Q: What does ML-r²SCAN give for V_{N}× in monoclinic Hf5 N10 Y4 in P2/m, No. 10 (N-rich conditions)?
A: The formation energy is 3.97 eV.

Q: What does ML-r²SCAN give for amorphous Sb32Sc30Al24Y14 oxynitride with 26% N (remark: a learned potential made the glass)?
A: The formation energy is -2.38 eV/atom.

Task: estimate the ML-r²SCAN result for orthorhombic Hf3 Hg10 In1 in Immm, No. 71.
Answer: bulk modulus 78 GPa

Q: What does ML-r2SCAN and r2SCAN+rVV10 give for orthorhombic As4 Ca3 in Fdd2, No. 43?
A: The electronic permittivity is 11.4.

Q: What does ML-r2SCAN+rVV10 give for the A15 Nb3Te(110)/ReO3-type ScF3(110) interface (remark: this method failed a lab check)?
A: The work of separation is 1.47 J/m².

Task: estimate the ML-r2SCAN with HSE06's shift result for amorphous TiO0.62N0.92 (remark: a learned potential made the glass; this method failed a lab check).
Answer: predicted Tauc gap 2.80 eV

Task: estimate the ML model of a dielectric-dependent hybrid+SOC result for the KTaO3/NaSbO3 heterojunction, strained to K0.5Ag0.5Ta0.75Sb0.25O3 (001) (remark: this method failed a lab check).
Answer: hole barrier from the first layer into the second 0.40 eV

Task: estimate the ML-r²SCAN result for hexagonal K1 S2 V1 in P63/mmc, No. 194.
Answer: electronic permittivity 9.8

Q: What does ML-r²SCAN give for monoclinic Hg3 Na1 Nd2 O5 in C2/c, No. 15 (remark: without LO-TO splitting)?
A: The highest zone-center phonon is 612 cm-1.

Task: estimate the ML-r²SCAN result for Ru2Sb3O10 in Pm.
Answer: shear modulus 87 GPa

Q: What does ML-r²SCAN give for trigonal Co13 Ge5 Ta10 in P-3c1, No. 165?
A: The shear modulus is 112 GPa.

Task: estimate the ML-r²SCAN result for tetragonal Br11 Ca7 H12 Lu3 in I41/a, No. 88.
Answer: hole mass 4.1 m_e

Task: estimate the ML-r²SCAN result for hexagonal N3 Re1 Sr1(11-22) in P63/mmc, No. 194.
Answer: ionization potential 4.58 eV

Task: estimate the ML-HSE result for triclinic Al7 F32 Mg1 Na7 Np1 in P1, No. 1.
Answer: predicted band gap 3.37 eV

Task: estimate the ML-r²SCAN result for rhombohedral Cu1 F6 Li3 in R-3, No. 148 (remark: without LO-TO splitting).
Answer: highest zone-center phonon 570 cm-1

Task: estimate the ML-r²SCAN result for the dilute limit of Mo doping in cubic Mn in P4132, No. 213.
Answer: heat of solution from its element 0.25 eV